| formula | symmetry | functional | estimated bandgap energy [eV] |
|---|---|---|---|
| CdMg<sub>30</sub>CuO<sub>32</sub> | P4/mmm | ML-r²SCAN+U | 1.6 |
| Hg<sub>3</sub>Pd<sub>8</sub>Sc<sub>6</sub> | P4/mmm | ML-DFT (r2SCAN) | 0.0 |
| Rh<sub>8</sub>Fe<sub>3</sub>CoO<sub>16</sub> | Cm | ML-r²SCAN+U | 0.9 |
| Eu3Ta6Cu5O24 | P-1 | ML-DFT (r2SCAN) | 0.0 |
| C<sub>14</sub>H<sub>14</sub>F<sub>6</sub>N<sub>2</sub>O<sub>6</sub>S<sub>2</sub> | P-1 | ML-r²SCAN+rVV10 | 3.5 |
| Li4BeAl6SiO8N4 | Pmn21 | ML-r²SCAN+rVV10 | 4.6 |
| BiNa<sub>2</sub>SbS<sub>4</sub> | Amm2 | ML-DFT (r2SCAN) | 1.2 |
| CuMnScSi<sub>2</sub> | I-4m2 | ML-DFT (r2SCAN) | 0.0 |
| Ir<sub>8</sub>Ca<sub>3</sub>B<sub>6</sub> | Fmmm | ML-DFT (r2SCAN) | 0.0 |
| Ga2Sn2O3 | C2/m | ML-r²SCAN+rVV10 | 0.0 |
| Ba7AlSbNO9 | P21/c | ML-DFT (r2SCAN) | 0.8 |
| SnGa<sub>2</sub>Gd<sub>3</sub>Si | Imm2 | ML-DFT (r2SCAN) | 0.0 |
| TiCrFeNi2Hg | Pbam | ML-DFT (r2SCAN) | 0.0 |
| Zn<sub>11</sub>AuSr | C2/m | ML-DFT (r2SCAN) | 0.0 |
| Ag<sub>2</sub>CeSnBr<sub>8</sub> | P-1 | ML-r²SCAN+rVV10 | 0.2 |
| Ba<sub>2</sub>NiAg<sub>2</sub>As<sub>2</sub>W | I4/mmm | ML-DFT (r2SCAN) | 0.0 |